Estimates from a network trained on simulations for materials that may not exist (not simulated directly)

[ML-DFT-r2SCAN] Tl2Cd23Be5S30 in P1: formation energy = -0.8 eV/atom
[ML-DFT-r2SCAN] orthorhombic MnSnTi3 in Cmcm, orthorhombic: formation energy = -0.2 eV/atom
[ML-r2SCAN+rVV10] Y3Sb2Te in Cmmm: formation energy = -1.5 eV/atom
[ML-r2SCANh] monoclinic HfPb8Se24Tl12U3 in P21/c, monoclinic: formation energy = -0.9 eV/atom
[ML-r2SCAN+rVV10] orthorhombic As4Ga2MgSi in I212121, orthorhombic: formation energy = -0.4 eV/atom
[ML-DFT-HSE06] TiTaO4F in P4/n: formation energy = -3.1 eV/atom
[ML-DFT-r2SCAN] tetragonal Cr2V3 in I4/mmm, tetragonal: formation energy = 0.0 eV/atom
[ML-r2SCAN+rVV10] monoclinic Na2O7Zr3 in P21/m, monoclinic: formation energy = -3.3 eV/atom